Approximate values: calculated results with some random noise added.

Property: migration barrier along [0 0 1]; system: helium interstitial migration in α-quartz GeO$_2$ (neutral charge state); approximate r²SCAN value: 0.1 eV.
What does approximate HSE06 give for the E$_m$ (3D) of vacancy-mediated boron diffusion on the carbon sublattice in diamond-cubic C (1- charge state, unpaired electrons: 2)? 4.62 eV.
For the migration barrier in the (0 0 1) plane for iron interstitial migration in wurtzite ZnO (3+ charge state, unpaired electrons: 5) (remark: In r2SCAN a form with the displaced host atom further from the guest, or the host further rearranged, lies up to 0.3 eV below the lowest compact form), the approximate HSE06 value is 1.29 eV.
The migration barrier in the (0 0 1) plane that approximate r²SCAN assigns to Sb migration by the interstitial mechanism in BeO (P63mc, wurtzite, charge -1) is about 1.01 eV.
With exchange and correlation described by approximate r²SCAN, the E$_m$ (3D) for ruthenium interstitial migration in zinc-blende AlAs (2+ charge state) (remark: At the highest saddle the closed shell isn't the lowest electronic state; If the spin changes on the way, to 2 unpaired electrons, the barrier in r2SCAN in the smaller cell could be as low as 2.23 eV; If the spin changes on the way, to 4 unpaired electrons, the barrier in r2SCAN could be as low as 2.14 eV; If the spin changes on the way, to 4 unpaired electrons, the barrier in HSE06 could be as low as 2.14 eV) is 2.36 eV.
In the approximate r²SCAN description of chlorine interstitial migration in rock-salt MgO (1+ charge state), the E$_m$ (3D) is 2.0 eV.
Using approximate r²SCAN, we find that the E$_m$ (3D) for B migration by the interstitial mechanism in CdTe (F-43m, zinc-blende, charge +1) is 1.09 eV.
The value we adopt for the approximate r²SCAN migration barrier along [0 1 0] of Ti migration by the vacancy mechanism in Ga2O3 (C2/m, β-phase, on Ga's site, paired with a vacancy of Ga, charge -2) is 2.14 eV.
Estimated migration barrier along [0 0 1] for gold interstitial migration in β-Si$_3$N$_4$ (1+ charge state) (approximate HSE06): 0.15 eV.
